# Predictions of a model fitted to DFT for materials that may not exist (not first-principles results)

La1 Mg1 Sn1 in Pnma
functional: ML-DFT (r2SCAN)
intrinsic resistivity at 300 K: 80 μΩ·cm